{"formula": "CdZnS2", "sg": "Cm", "xc": "ML-r2SCAN meta-GGA", "transverse elastic wave velocity vt [km/s]": 2.32}
{"formula": "VPd2Se4", "sg": "Pbam", "xc": "ML-r2SCAN meta-GGA", "transverse elastic wave velocity vt [km/s]": 1.78}
{"formula": "NiMgSb2", "sg": "Cmmm", "xc": "ML-r2SCAN meta-GGA", "transverse elastic wave velocity vt [km/s]": 1.99}
{"formula": "Sn2Y4C", "sg": "I4/mmm", "xc": "ML-r2SCAN meta-GGA", "transverse elastic wave velocity vt [km/s]": 2.91}
{"formula": "Cu12Zn18TiY2", "sg": "P1", "xc": "ML-r2SCAN meta-GGA", "transverse elastic wave velocity vt [km/s]": 2.39}
{"formula": "LaFe9SiPd2", "sg": "P4/nmm", "xc": "ML-r2SCAN meta-GGA", "transverse elastic wave velocity vt [km/s]": 2.51}
{"formula": "Rh3NbSr2", "sg": "R-3m", "xc": "ML-r2SCAN meta-GGA", "transverse elastic wave velocity vt [km/s]": 2.25}
{"formula": "InZnSn", "sg": "F-43m", "xc": "ML-r2SCAN meta-GGA", "transverse elastic wave velocity vt [km/s]": 1.090}
{"formula": "Nd6Pd13Cu4", "sg": "Im-3m", "xc": "ML-r2SCAN meta-GGA", "transverse elastic wave velocity vt [km/s]": 2.12}
{"formula": "Pt4Cu3CaO12", "sg": "Im-3", "xc": "ML-r2SCAN meta-GGA", "transverse elastic wave velocity vt [km/s]": 2.82}
{"formula": "Ag6Ti6YBa3O4", "sg": "Cmmm", "xc": "ML-r2SCAN meta-GGA", "transverse elastic wave velocity vt [km/s]": 2.44}
{"formula": "Zr3Sb7", "sg": "C2/m", "xc": "ML-r2SCAN meta-GGA", "transverse elastic wave velocity vt [km/s]": 2.51}
{"formula": "Ta2Fe2NiSr3O12", "sg": "C2/c", "xc": "ML-r2SCAN+U", "transverse elastic wave velocity vt [km/s]": 3.46}
{"formula": "Ir4MnTi3", "sg": "P4/mmm", "xc": "ML-r2SCAN meta-GGA", "transverse elastic wave velocity vt [km/s]": 2.64}
{"formula": "TiSc2", "sg": "P6/mmm", "xc": "ML-r2SCAN meta-GGA", "transverse elastic wave velocity vt [km/s]": 3.38}
{"formula": "Ag5Y", "sg": "P6/mmm", "xc": "ML-r2SCAN meta-GGA", "transverse elastic wave velocity vt [km/s]": 1.82}
{"formula": "Fe4Lu3TbSi8", "sg": "Pmm2", "xc": "ML-r2SCAN meta-GGA", "transverse elastic wave velocity vt [km/s]": 3.26}
{"formula": "AgZrSc", "sg": "Cmcm", "xc": "ML-r2SCAN meta-GGA", "transverse elastic wave velocity vt [km/s]": 2.26}
{"formula": "Pd4Hg5Ni6", "sg": "Pnma", "xc": "ML-r2SCAN meta-GGA", "transverse elastic wave velocity vt [km/s]": 1.65}
{"formula": "MgZn10Te2PtAu10", "sg": "Cmm2", "xc": "ML-r2SCAN meta-GGA", "transverse elastic wave velocity vt [km/s]": 1.35}
{"formula": "V3Ca5O12", "sg": "Pnma", "xc": "ML-r2SCAN+U", "transverse elastic wave velocity vt [km/s]": 3.59}
{"formula": "FeNO3F", "sg": "P21/m", "xc": "ML-r2SCAN+U", "transverse elastic wave velocity vt [km/s]": 2.47}
{"formula": "RhSbO4", "sg": "Imma", "xc": "ML-r2SCAN meta-GGA", "transverse elastic wave velocity vt [km/s]": 3.21}
{"formula": "Cd3GeCl8", "sg": "R-3m", "xc": "ML-r2SCAN+rVV10", "transverse elastic wave velocity vt [km/s]": 1.63}
{"formula": "W2Ir9Zr6Y", "sg": "P4/mmm", "xc": "ML-r2SCAN meta-GGA", "transverse elastic wave velocity vt [km/s]": 2.46}
{"formula": "In2AuNiPr4", "sg": "P-6m2", "xc": "ML-r2SCAN meta-GGA", "transverse elastic wave velocity vt [km/s]": 1.49}
{"formula": "BaLi2Bi2Te4Pb3S6", "sg": "P-3m1", "xc": "ML-r2SCAN+rVV10", "transverse elastic wave velocity vt [km/s]": 1.77}
{"formula": "SnMgCa2N", "sg": "P4/mmm", "xc": "ML-r2SCAN meta-GGA", "transverse elastic wave velocity vt [km/s]": 3.52}
{"formula": "Ca2Au2Ag3", "sg": "C2/m", "xc": "ML-r2SCAN meta-GGA", "transverse elastic wave velocity vt [km/s]": 1.55}
{"formula": "Hg2Rh5Mg4", "sg": "I4/mmm", "xc": "ML-r2SCAN meta-GGA", "transverse elastic wave velocity vt [km/s]": 2.27}
{"formula": "Fe6Ge2Te5", "sg": "Fm-3m", "xc": "ML-r2SCAN+rVV10", "transverse elastic wave velocity vt [km/s]": 1.92}
{"formula": "MnRb2Te2", "sg": "Ibam", "xc": "ML-r2SCAN+rVV10", "transverse elastic wave velocity vt [km/s]": 1.30}